Estimates from a network trained on simulations for known or invented materials (not simulated directly)

With ML-r2SCAN+rVV10, we obtain for KNbTe2 (P63/mmc, No. 194) a bulk elastic modulus of 50 GPa. With an ML model of a dielectric-dependent hybrid + SOC, we obtain for the KTaO3/AgNb0.5Ta0.5O3 heterojunction on LaAlO3(001) (remark: this method failed a lab check) a conduction band discontinuity ΔE_c (positive if higher in AgTa0.5Nb0.5O3) of -0.2 eV. Calculations on the Ti3Pt/a-SiO2 interface with ML-r2SCAN (remark: a learned potential made the glass) yield a rigid work of separation of 2.8 J/m². With ML-r2SCAN, we obtain for the (101) surface of PaSc3Os4 (P4/mmm) a surface formation energy of 2.3 J/m². With ML-PBEsol, we obtain for Ca2Ti10N13 (I4/m, No. 87) a bulk resistivity at room temperature of 55 μΩ cm. With ML-r2SCAN+rVV10, we obtain for KS3 (R-3m, No. 166) a hole mass of 2.3 m_e. With ML-r2SCAN, we obtain for a (111) slab of Ni2PtO4 (Pbam, No. 55) (from the bulk band edges) an ionization potential of 5.7 eV. Calculations on La4OsSi5O18 (P1, No. 1) with ML-HSE06 yield a predicted band gap E_g of 2.6 eV. Calculations on Al5Ga9Ag2O21 (P1) with ML-r2SCAN yield a shear modulus G of 72 GPa. Calculations on Bi (0001) in contact with matlockite-type LaOBr (001) with ML-r2SCAN+rVV10 with HSE06 band edges yield an E_c − E_F at the interface of 1.6 eV. Calculations on the antifluorite Na2O (111)/cubic RbCl (100) heterojunction with ML-r2SCAN+rVV10 with HSE06 band edges yield a valence band discontinuity ΔE_v (positive if higher in Na2O) of 2.9 eV. Calculations on Li in the Al matrix (T = 400 K) with ML-r2SCAN yield a grain boundary segregation free energy of -0.2 eV. Calculations on rutile IrO2 (110)/hexagonal K3Bi (10-11) with ML-r2SCAN+rVV10 with HSE06 band edges (remark: this method failed a lab check) yield an E_c − E_F at the interface of 0.0 eV. Calculations on the SrTi0.5Hf0.5O3/KTaO3 heterojunction on AgNbO3(001) with an ML model of a dielectric-dependent hybrid + SOC (remark: this method failed a lab check) yield a valence band discontinuity ΔE_v (positive if higher in SrHf0.5Ti0.5O3) of 0.1 eV. With ML-r2SCAN, we obtain for an isolated Hf solute atom in fcc Mg a heat of solution ΔH_sol from the pure element of 0.8 eV. Calculations on C24H30Al2N2S2 (P-1) with ML-r2SCAN+rVV10 yield a hole mass of 7 m_e. With ML-r2SCAN, we obtain for a (010) slab of MgTa2O6 (Cc, No. 9) (from the bulk band edges) an ionization potential of 7.8 eV. With ML-r2SCAN, we obtain for Mg2CoZn3 (R-3m, No. 166) a formation energy per atom of -0.1 eV/atom. Calculations on amorphous Si67As33 oxynitride with 35% N with ML-HSE06 (remark: a learned potential made the glass) yield a predicted band gap (tail states included) of 3.8 eV. Calculations on RhO2 on β-Ga2O3(010) with ML-r2SCAN with HSE06 band edges (remark: this method failed a lab check) yield an E_c − E_F at the interface of 1.7 eV. Calculations on the crystalline MoNbN2/a-Al2O3 interface with ML-r2SCAN (remark: a learned potential made the glass) yield a rigid work of separation of 1.6 J/m². With ML-r2SCAN with HSE06 band edges, we obtain for Si_{Ga} in ordered Ga0.5Al0.5As (P-4m2, No. 115) (remark: further charges may be stable) a (0/+1) CTL above the VBM of 1.8 eV. With ML-r2SCAN+rVV10, we obtain for C7H8AgN3O4 (P-1, No. 2) an effective mass of electrons of 5 m_e. With ML-DD-RSH-CAM, we obtain for V_{As} in BaMgSn2As4 (R3, No. 146) (remark: further charges may be stable) a (0/+1) CTL above the VBM of 0.5 eV. Calculations on Pb2VScO6 (P2/m) with ML-r2SCAN+U yield a bulk elastic modulus of 92 GPa. With ML-r2SCAN, we obtain for CaGd2BeSiO7 (C2/c) (remark: without LO-TO splitting) a maximum zone-center phonon frequency (no LO-TO splitting) of 993 cm^-1. With ML-r2SCAN+rVV10, we obtain for the tetragonal Sr4P2O (001)/tetragonal BaSe3 (100) interface (remark: this method failed a lab check) a work of separation W_sep of 0.9 J/m². Calculations on GeTiON glass (35.3 at.% Ge, 1.9 at.% Ti, 40.3 at.% O and 22.6 at.% N) with ML-r2SCAN (remark: a learned potential made the glass) yield a per-atom formation energy of -1.5 eV/atom. With ML-r2SCAN+rVV10, we obtain for a (31-1) slab of Al4SnO7 (C2/c, No. 15) a surface formation energy of 1.2 J/m². Calculations on NaZnVF6 (P-31c, No. 163) with ML-r2SCAN+U yield a hole mass of 28 m_e. With ML-r2SCAN, we obtain for tungsten phosphorus bismuth silicon oxide glass (P/(W+P+Bi+Si) = 0.39, Bi/(W+P+Bi+Si) = 0.13, Si/(W+P+Bi+Si) = 0.05) (remark: a learned potential made the glass) a total dielectric constant (electronic + ionic) of 9. With ML-r2SCAN with hybrid band edges, we obtain for Si covered by a-La0.6Al0.4O0.91N0.39 (remark: a learned potential made the glass; this method failed a lab check) a conduction band discontinuity ΔE_c (positive if higher in La0.6Al0.4O0.91N0.39) of 1.2 eV.